Machine-learning estimates, not calculations

[ML-HSE] beta-SiC, complex formed by a silver-on-carbon substitution and a germanium-on-silicon substitution (remark: shallow levels aren't counted): (+/0) donor level above the valence band = 0.88 eV
[surrogate HSE] monoclinic HfO₂, complex formed by a boron-on-hafnium substitution and a tin-on-hafnium substitution: binding energy (B_Hf′ + Sn_Hf′′ ⇌ (B_Hf-Sn_Hf)′′′, positive means attraction) = 0.54 eV